ML-r²SCAN predicts that AlLu2Si2 in Immm has a mean linear thermal expansion at 300 K of 10 ppm/K.
ML-r2SCAN, quasi-harmonic to first order predicts that Cr2O3 in Pbcm has a mean linear thermal expansion at 300 K by r2SCAN of 5 10⁻⁶/K.
ML-r²SCAN gives Ta2CdO6 in I222 a mean linear thermal expansion at 300 K of 6 ppm/K.
ML-r²SCAN predicts that Ca2Ga2S5 in Pbca has a mean linear thermal expansion at 300 K of 14 ppm/K.
ML-r2SCAN, quasi-harmonic to first order gives Nd3O4 in I4/mmm a mean linear thermal expansion at 300 K by r2SCAN of 7 10⁻⁶/K.
ML-r2SCAN, quasi-harmonic to first order predicts that Zn4SiO6 in C222 has a mean linear thermal expansion at 300 K by r2SCAN of 3 10⁻⁶/K.
ML-r²SCAN gives Be3AlN3 in P63/mmc a mean linear thermal expansion at 300 K of 7 ppm/K.
ML-r²SCAN predicts that Al4Au2Ca3 in C2/m has a mean linear thermal expansion at 300 K of 15 ppm/K.
ML-r2SCAN, quasi-harmonic to first order predicts that MgBaO2 in R-3m has a mean linear thermal expansion at 300 K by r2SCAN of 16 10⁻⁶/K.
ML-r²SCAN predicts that Cu2AgAsS4 in Pmn21 has a mean linear thermal expansion at 300 K of 13 ppm/K.
ML-r2SCAN, quasi-harmonic to first order predicts that Al3In3O8 in Cm has a mean linear thermal expansion at 300 K by r2SCAN of 5 10⁻⁶/K.
ML-r²SCAN predicts that CuPO3 in P-3m1 has a mean linear thermal expansion at 300 K of 18 ppm/K.
ML-r2SCAN, quasi-harmonic to first order gives Au3Ni16Zn21Sc3Lu in Cmmm a mean linear thermal expansion at 300 K by r2SCAN of 14 10⁻⁶/K.
ML-r2SCAN+rVV10, quasi-harmonic to first order predicts that TaCsO2 in P63/mmc has a mean linear thermal expansion at 300 K by r2SCAN of 10 10⁻⁶/K.
ML-r²SCAN predicts that RhNiSi2 in P4mm has a mean linear thermal expansion at 300 K of 10 ppm/K.
ML-r²SCAN gives Ga2InAlNaS9 in P-1 a mean linear thermal expansion at 300 K of 17 ppm/K.
ML-r2SCAN+rVV10 gives Sr3As2 in Cmcm a mean linear thermal expansion at 300 K of 14 ppm/K.
ML-r2SCAN, quasi-harmonic to first order predicts that WRh2Ru6Sc10Mg in P2/m has a mean linear thermal expansion at 300 K by r2SCAN of 8 10⁻⁶/K.
ML-r²SCAN predicts that ZnSi2N3 in P3 has a mean linear thermal expansion at 300 K of 4 ppm/K.
ML-r²SCAN gives Hg3Mg6P4N2 in P21 a mean linear thermal expansion at 300 K of 12 ppm/K.
ML-r2SCAN, quasi-harmonic to first order predicts that WMn in Pm-3m has a mean linear thermal expansion at 300 K by r2SCAN of 6 10⁻⁶/K.
ML-r2SCAN, quasi-harmonic to first order predicts that AlZr3N in Cmcm has a mean linear thermal expansion at 300 K by r2SCAN of 7 10⁻⁶/K.
ML-r2SCAN, quasi-harmonic to first order gives TiSnO3 in R-3 a mean linear thermal expansion at 300 K by r2SCAN of 10 10⁻⁶/K.
ML-r2SCAN, quasi-harmonic to first order gives LuSbO4 in Pbcn a mean linear thermal expansion at 300 K by r2SCAN of 4 10⁻⁶/K.